Approximate values from a learned model for known or invented materials:

With ML-r²SCAN shifted to the HSE06 gap with spin–orbit coupling, we obtain for C8H22I4N2Pb [P21/c] a birefringence in the long-wavelength limit of 0.077.
Calculations on LaPd4P2 [P4_2/mnm] with ML-DFT (r2SCAN) yield a B of 149 GPa.
Calculations on TlZn9In6Ge6 [P1] with ML-DFT (r2SCAN) yield a cohesive energy of the solid of 2.31 eV atom⁻¹.
Calculations on CsRb7Pb8S12 [P-1] with ML-hybrid DFT (HSE06) yield a predicted minimum direct band gap with spin-orbit coupling of 2.08 eV.